# Properties predicted by machine learning for known or invented materials (not first-principles results)

| crystal | symmetry | theory | ε(0) |
|---|---|---|---|
| Ca8TeS7 | Fm-3m | ML-r2SCAN | 11.4 |